These calculated values have been blurred a little, so none is exact

## monoclinic ZrO2, Ge substituting for Zr and Si at a site normally held by Zr on neighbouring sites
approximate HSE06 results
binding energy for all-neutral constituents: 0.27 eV

## zinc-blende InP, Si replacing an In atom next to Zn replacing an In atom
approximate HSE06 results
Fermi-level-dependent binding energy at the conduction band's bottom: 0.39 eV

## SnO, interstitial Sb carrying total charge +1, tetragonal
approximate HSE06 results
migration enthalpy (within the (0 0 1) plane): 0.18 eV

## In0.5Ga0.5As, with In and Ga in alternate (001) planes (the real alloy is mostly random), Be on Ga's site next to interstitial H
approximate HSE06 results
binding energy of the pair in charge state 0: 0.36 eV

## β-Ga2O3, Cl_O-Sn_Ga pair
approximate HSE06 results
remark: at or just beyond a band edge in HSE06
ε(+2/0) − E_V: 3.83 eV

## monoclinic HfO2, nearest-neighbor pair of a Ta_Hf substitution and Sc on the Hf site
approximate HSE06 results
transition level for +1/0 relative to the VBM: 0.12 eV

## α-Al2O3, Zr_Al-V_Al pair carrying total charge -2
approximate r2SCAN results
hopping barrier for long-range diffusion (in all three dimensions): 2.86 eV

## Sc2O3 [Ia-3], Fe migration by the interstitial mechanism, bixbyite, charge +1, unpaired electrons: 3
approximate HSE06 results
energy barrier for diffusion (excluding formation) (in all three dimensions): 1.68 eV

## hexagonal La2O3, N_O-N_O pair
approximate HSE06 results
remark: the host may rearrange around N_O(+2); the host may rearrange around N_O(+1); a level of N_O–N_O may be missing
fixed-charge binding energy (q = +3): 4.5 eV

## diamond cubic Si [Fd-3m], nearest-neighbour configuration of the N-on-Si substitution and the Ge_Si substitutional defect
approximate HSE06 results
binding energy in the neutral charge state: 0 eV

## HfZrO4 [Pc], La-on-Hf substitution with the Ga-on-Hf substitution as its nearest neighbour, an ordered alloy
approximate HSE06 results
remark: the host may rearrange around Ga_Hf–La_Hf(+1); a lower state of Ga_Hf–La_Hf(+1) may be missing; the host may rearrange around Ga_Hf–La_Hf(0)
transition level above valence band (+1/0): 0.4 eV

## GaSb, Fe(Ga) diffusing via V(Ga) [-3], zinc-blende, unpaired electrons: 5
approximate r2SCAN results
migration energy (in all three dimensions): 1.17 eV

## orthorhombic YF3, He interstitial with charge 0
approximate r2SCAN results
energy barrier for diffusion (excluding formation) (along [0 1 0]): 0.43 eV

## ZnTe [F-43m], vacancy-mediated As diffusion, zinc-blende, on Te's site, paired with a vacancy of Te, charge +1
approximate r2SCAN results
migration barrier (in all three dimensions): 2.06 eV

## 4H-SiC, nearest-neighbor pair of a carbon atom at an interstitial site and a carbon atom at an interstitial site
approximate HSE06 results
binding energy when E_F lies at the valence band's top: 1.2 eV

## crystalline InGaZnO4, with Ga and Zn ordered in rows, H_i interstitial beside substitutional gallium on the zinc sublattice
approximate HSE06 results
pair binding energy for a Fermi level at the conduction band's bottom: -0.14 eV

## wurtzite GaN, empty N lattice site as a nearest neighbour of Sn on the Ga sublattice
approximate HSE06 results
binding energy, neutral complex from neutral partners: 1.46 eV

## MgO, +1 state of Br on interstitial sites, rock-salt
approximate r2SCAN results
remark: The lowest form's or the saddle's largest moves, in the smaller cell and then in HSE06, add up to over 0.8 Å, so HSE06's value is less sure
long-range migration barrier (in all three dimensions): 1.88 eV

## h-BN [P63/mmc], V_B vacancy
approximate HSE06 results
remark: v_B can rearrange into a lower defect
transition level above valence band (-1/-2): 3.28 eV

## HfSiO4, Pt_int(0), zircon-type
approximate r2SCAN results
migration barrier (along [0 0 1]): 0.66 eV

## rhombohedral LaAlO3 [R-3c], La vacancy
approximate HSE06 results
location of ε(0/-1) above the valence band edge: 0.23 eV

## wurtzite AlN, B on Al's site next to a vacancy of N
approximate HSE06 results
remark: B_Al–v_N(-3) can rearrange into a lower defect; B_Al–v_N can rearrange into a lower defect
-1/-3 ionization level above the VBM: 5.78 eV

## WSe2 [P63/mmc], Zr in interstitial configuration carrying total charge +2, bulk 2H, unpaired electrons: 2
approximate r2SCAN results
remark: r2SCAN's barrier changed by -0.15 eV from the smaller supercell to the larger, so it may not be converged in the cell's size
migration barrier (within the (0 0 1) plane): 1.32 eV

## BAs [F-43m], Au migration by the interstitial mechanism, zinc-blende, charge -1
approximate r2SCAN results
activation energy for migration (within the (1 1 -1) plane): 2.02 eV